Compound  Symmetry  Method  Optical anisotropy Δn (589 nm)
AlLu3Li4Ba8O16  P-1  ML-r2SCAN shifted to the HSE06 gap  0.025
VTa2O7F  P-1  ML-r2SCAN shifted to the HSE06 gap  0.3